Rough figures, taken from calculations and perturbed at random

Compound & System & Method & Binding energy, neutral complex from neutral partners [eV] \\
\hline
Si-I & B on Si's site next to interstitial O & approximate HSE06 & -0.12 \\